Rough figures, taken from calculations and perturbed at random

An In atom occupying a Ga lattice site paired with a Ti atom occupying a Ga lattice site (InGa–TiGa) in monoclinic Ga2O3 was studied in approximate HSE06 hybrid DFT, where its pairing energy for In_Ga^0 + Ti_Ga^+1 → (In_Ga-Ti_Ga)^+1 (isolated defects minus complex) equals -0.38 eV.
Migration of the C interstitial in ordered zincblende InGaAs2 (q=0, unpaired electrons: 2) was studied in approximate r2SCAN meta-GGA (remark: The search reached its limit of time before it had tried every likely hop, so a lower path is likelier than usual; In r2SCAN, with 0 unpaired electrons, a form that isn't compact lies up to 0.2 eV below the one that the barrier counts from; In r2SCAN, at the highest saddle, a mostly filled level lies 0.22 eV above the host's conduction edge, so with that method's gap the defect may not hold this charge there; In HSE06 the form with 0 unpaired electrons is 0.08 eV lower, and its own barrier is 0.68 eV), where its ΔEm for migration in the (0 0 1) plane equals 0.36 eV.
Within approximate HSE06 hybrid DFT, a C atom occupying an Al lattice site paired with a Cl atom occupying an O lattice site (CAl–ClO) in alpha-Al2O3 (remark: C_Al–Cl_O can rearrange into a lower defect) is found to have a pairing energy for C_Al^+1 + Cl_O^+1 → (C_Al-Cl_O)^+2 (isolated defects minus complex) of 0.6 eV.
Within approximate HSE06 hybrid DFT, a Ge atom occupying a Si lattice site paired with an O atom occupying a N lattice site (GeSi–ON) in β-Si3N4 [#176] is found to have a (-1/+1) level's depth below the conduction band minimum of 2.39 eV.
Within approximate r2SCAN meta-GGA, migration of the Br interstitial in 3C-SiC (q=+1) (remark: r2SCAN's barrier changed by -0.31 eV from the smaller supercell to the larger, so it may not be converged in the cell's size; In r2SCAN a form with the displaced host atom further from the guest, or the host further rearranged, lies up to 0.4 eV below the lowest compact form) is found to have a migration barrier in all three dimensions of 2.13 eV.
A Ga atom occupying a Si lattice site (GaSi) in α-quartz SiO2 was studied in approximate HSE06 hybrid DFT, where its (-1/0) level relative to the valence band maximum equals 1.19 eV.
Within approximate HSE06 hybrid DFT, a Hf atom occupying a La lattice site paired with a N atom occupying an O lattice site (HfLa–NO) in hexagonal La2O3 (remark: the host may rearrange around Hf_La–N_O(+6); Hf_La–N_O(+6) may not be converged; the host may rearrange around N_O(+5); N_O(+5) may not be converged) is found to have a pairing energy for Hf_La^+1 + N_O^+5 → (Hf_La-N_O)^+6 (isolated defects minus complex) of 0.63 eV.
Within approximate HSE06 hybrid DFT, C on B's site next to a vacancy of B in BN [F-43m] (remark: v_B(-3) may not be converged) is found to have a pairing energy for C_B^+1 + Vac_B^-3 → (C_B-Vac_B)^-2 (isolated defects minus complex) of 2.6 eV.
Within approximate HSE06 hybrid DFT, La on Ca's site next to La on Ca's site in CaF2 [Fm-3m] (remark: the host may rearrange around La_Ca–La_Ca(-1); the host may rearrange around La_Ca–La_Ca(-2)) is found to have a (-2/-1) level relative to the valence band maximum of 9.26 eV.
Migration of the N interstitial in tetragonal ZrO2 (q=+3) was studied in approximate r2SCAN meta-GGA (remark: The lowest form's or the saddle's largest moves, in the smaller cell and then in HSE06, add up to over 0.8 Å, so HSE06's value is less sure), where its migration barrier in all three dimensions equals 0.8 eV.
A Lu atom occupying a Hf lattice site paired with a Ta atom occupying a Hf lattice site (LuHf–TaHf) in monoclinic HfO2 was studied in approximate HSE06 hybrid DFT, where its pairing energy for Lu_Hf^-1 + Ta_Hf^0 → (Lu_Hf-Ta_Hf)^-1 (isolated defects minus complex) equals -0.17 eV.
Ga on Si's site next to a vacancy of Si in diamond cubic Si [Fd-3m] was studied in approximate HSE06 hybrid DFT, where its (-1/0) level relative to the valence band maximum equals 0.85 eV.
O on Se's site next to interstitial H in 2H-WSe2 [P63/mmc] was studied in approximate HSE06 hybrid DFT, where its (0/+1) level relative to the valence band maximum equals 0.73 eV.
A Si atom occupying an As lattice site paired with a Si atom occupying a B lattice site (SiAs–SiB) in cubic BAs was studied in approximate HSE06 hybrid DFT, where its pairing energy for Si_As^-1 + Si_B^+1 → (Si_As-Si_B)^0 (isolated defects minus complex) equals 0.5 eV.
Within approximate r2SCAN meta-GGA, migration of the In interstitial in ZnO (q=+3) (remark: r2SCAN's barrier changed by +0.34 eV from the smaller supercell to the larger, so it may not be converged in the cell's size) is found to have a ΔEm for migration in the (0 0 1) plane of 0.94 eV.
Within approximate HSE06 hybrid DFT, a Ca atom occupying a Ga lattice site paired with a F atom occupying a N lattice site (CaGa–FN) in GaN is found to have a pairing energy for neutral defects (isolated defects minus complex) of 3.39 eV.